Task: estimate the ML-r2SCAN+U result for Hf$_{3}$C$_{2}$O$_{12}$ (C2) (remark: without LO-TO splitting).
Answer: highest phonon wavenumber at q = 0 (without LO–TO splitting) 1564 1/cm

Task: estimate the ML-HSE result for Ag$_{2}$SnTeS$_{2}$ (Imm2) (remark: without LO-TO splitting).
Answer: highest phonon wavenumber at q = 0 (without LO–TO splitting) 351 1/cm

Task: estimate the ML-r²SCAN result for Sr3Mg3Mn2SnH18 (P21/c) (remark: without LO-TO splitting).
Answer: highest phonon wavenumber at q = 0 (without LO–TO splitting) 1871 1/cm

Q: What does ML-r2SCAN+U give for Na$_{2}$VCl$_{6}$ (P4$_{2}$/mnm) (remark: without LO-TO splitting)?
A: The highest phonon wavenumber at q = 0 (without LO–TO splitting) is 349 1/cm.

Q: What does ML-r2SCAN+rVV10 give for RbHoS$_{2}$ (R$\bar{3}$m) (remark: without LO-TO splitting)?
A: The highest phonon wavenumber at q = 0 (without LO–TO splitting) is 280 1/cm.

Q: What does ML-r²SCAN give for Ga$_{2}$P$_{3}$O$_{9}$F$_{3}$ (P6$_{3}$/m) (remark: without LO-TO splitting)?
A: The highest phonon wavenumber at q = 0 (without LO–TO splitting) is 1263 1/cm.

Q: What does ML-r²SCAN give for Na3OsN3 (Cmcm) (remark: without LO-TO splitting)?
A: The highest phonon wavenumber at q = 0 (without LO–TO splitting) is 1075 1/cm.

Q: What does ML-HSE give for Al5P3S3 (Pmm2) (remark: without LO-TO splitting)?
A: The highest phonon wavenumber at q = 0 (without LO–TO splitting) is 527 1/cm.

Task: estimate the ML-r²SCAN result for La$_{3}$AlO$_{6}$ (P6$_{3}$mc) (remark: without LO-TO splitting).
Answer: highest phonon wavenumber at q = 0 (without LO–TO splitting) 766 1/cm

Task: estimate the ML-PBEsol+U result for RhMoO4 (C2/c) (remark: without LO-TO splitting).
Answer: highest phonon wavenumber at q = 0 (without LO–TO splitting) 798 1/cm

Task: estimate the ML-r2SCAN+U result for ordered Li$_{0.5}$Rb$_{0.5}$O (Pmmn) (remark: without LO-TO splitting).
Answer: highest phonon wavenumber at q = 0 (without LO–TO splitting) 912 1/cm

Task: estimate the ML-r²SCAN result for Rh$_{2}$ZrGe (Fm$\bar{3}$m) (remark: without LO-TO splitting).
Answer: highest phonon wavenumber at q = 0 (without LO–TO splitting) 203 1/cm

Task: estimate the ML-r²SCAN result for ClNbB2O6 (Immm) (remark: without LO-TO splitting).
Answer: highest phonon wavenumber at q = 0 (without LO–TO splitting) 1475 1/cm

Q: What does ML-r2SCAN+rVV10 give for LiSi$_{3}$N$_{4}$ (Pbca) (remark: without LO-TO splitting)?
A: The highest phonon wavenumber at q = 0 (without LO–TO splitting) is 1105 1/cm.

Task: estimate the ML-r²SCAN result for Ca2BiZrO6 (R3) (remark: without LO-TO splitting).
Answer: highest phonon wavenumber at q = 0 (without LO–TO splitting) 639 1/cm

Task: estimate the ML-r²SCAN result for ordered Hg$_{0.5}$Zn$_{0.5}$S (P$\bar{4}$m2) (remark: without LO-TO splitting).
Answer: highest phonon wavenumber at q = 0 (without LO–TO splitting) 298 1/cm